Predictions of a model fitted to DFT for real and hypothetical materials (not simulated directly):

[ML-DD-RSH-CAM with spin-orbit coupling] SbGaO3 in P63/mmc: estimated band gap = 3.64 eV
[ML-r2SCAN, without spin-orbit coupling, averaged at 300 K, over all directions] monoclinic Si3BAs5 in C2/m: mean hole effective mass mh* = 0.47 mₑ
[ML-r2SCAN+rVV10 with HSE06 band edges] Ir(111) in contact with In2O3(11−20) (corundum type): Schottky barrier Φn = -0.07 eV
[ML-DFT-r2SCAN] monoclinic MnAgF4 in C2/c: me* = 5.4 mₑ
[ML-r2SCAN+rVV10] Ti(0001) in contact with orthorhombic perovskite-type NaTaO3(120) (remark: this method failed a lab check): interfacial work of separation = 2.46 J/m2
[ML-r2SCAN+rVV10] monoclinic ordered ZnGeAs1.5P0.5 in C2 (remark: without LO-TO splitting): maximum zone-center phonon frequency (no LO-TO splitting) = 358 cm⁻¹
[ML-DFT-r2SCAN] orthorhombic Au2GeO3 in Cmc21: estimated band gap = 0.35 eV
[ML-DFT-r2SCAN] crystalline AuW on amorphous Al2O3 with 4.5 O/nm² between them (remark: a learned potential made the glass): unrelaxed work of separation = 2.06 J/m2
[ML-DFT-r2SCAN] tetragonal Zn2Ni2Rh in P4/mbm: bulk modulus B0 = 183 GPa
[ML-HSE06+D3] tetragonal CaAg2GeTe4 in I-42m: estimated band gap = 1.09 eV
[ML-r2SCAN with HSE06's shift] amorphous Sn75Zr19Zn6 oxide (remark: a learned potential made the glass; this method failed a lab check): estimated Tauc gap = 2.85 eV
[ML-HSE06 + SOC] In0.375Ga0.625As0.8125P0.1875/In0.4375Ga0.5625As0.5P0.5, coherently strained to (001)-oriented AlAs (remark: this method failed a lab check): conduction band offset ΔEc (positive if lower in the first layer) = 0.15 eV
[ML-r2SCAN+rVV10 with HSE06 band edges] Ga3PO7(11-20) (R3m)/Ca2Ta2O7(100) (Fd-3m) interface: valence band offset ΔEv (positive if lower in the substrate) = -2.32 eV
[an ML model of a dielectric-dependent hybrid + SOC] β-In0.25Ga1.75O3/β-Al0.75Ga1.25O3, coherently strained to (001)-oriented β-Al0.75Ga1.25O3 (remark: this method failed a lab check): valence band offset ΔEv (positive if lower in the second layer) = 0.11 eV
[ML-DFT-r2SCAN] orthorhombic NiCoTi in Cmcm, (010) facet: surface energy σ = 2.33 J/m2
[ML-DFT-r2SCAN] amorphous SiO2/HfO2 with an oxide layer of 75% Y and 25% Ho (remark: a learned potential made the glass; this method failed a lab check; the HfO2 is largely crystalline): Vth shift = -0.377 V
[ML-RPBE] tetragonal FeCr2V3 in P4/mmm, (111) facet: surface energy σ = 2.43 J/m2
[ML-DFT-r2SCAN] orthorhombic InMnZr2 in Pmma: modulus of elasticity in shear = 39.1 GPa
[ML-DFT-r2SCAN] V3NiRh4 in Pmma, (001) surface: surface energy σ = 2.38 J/m2
[ML-DFT-HSE06] non-crystalline germanium-antimony-tellurium-selenium (22 at.% Ge, 18 at.% Sb, 49 at.% Te and 11 at.% Se) (remark: a learned potential made the glass): estimated gap without tail states = 1.33 eV
[ML-DFT-r2SCAN] trigonal NiZnF6 in P-3c1, temperature: 300 K: κ_lat without phonon-isotope scattering = 5.9 W m-1 K-1
[ML-DFT-r2SCAN] non-crystalline Mg27.1Hf14Zr1.3O57.6 (remark: a learned potential made the glass): static dielectric constant ε0 = 14.5
[ML-r2SCAN with HSE06 band edges] trigonal CaWO4 (calcium wolframate) in P3121, Br dopant on an O site (remark: further charges may be stable): (1+/0) donor level above the valence band = 4.00 eV
[ML-r2SCAN+U+rVV10 and HSE06] monoclinic MnZnF4 in Cc: ε_inf = 2.25